Estimates from a network trained on simulations for real and hypothetical materials (not first-principles results):

AgAu₄Sb (space group Cmmm), neutral Ag monovacancy (VAg), Ag-rich chemical potentials / ML-PBEsol / defect formation energy 0.26 eV